Neural-network predictions for real and hypothetical materials (not calculations)

Task: estimate the ML-r²SCAN result for Y2Hf3Rh4 intermetallic (space group P2_1/c, monoclinic).
Answer: formation energy -0.85 eV per atom

Task: estimate the ML-r²SCAN result for the Zn3Pt/a-Al2O3 interface (remark: a learned potential made the glass).
Answer: unrelaxed W_sep 1.05 J m⁻²

Task: estimate the ML-r²SCAN+rVV10 with HSE06 band edges result for SnSe(010) [Cmcm] with a hexagonal Re(10-10) overlayer (remark: this method failed a lab check).
Answer: Schottky barrier Φ_n 0.02 eV

Q: What does ML-r²SCAN+rVV10 with HSE06 band edges give for GaSe(0001) [P6_3/mmc] on top of rhombohedral CdCl2(0001)?
A: The VBO (film relative to the substrate) is 3.40 eV.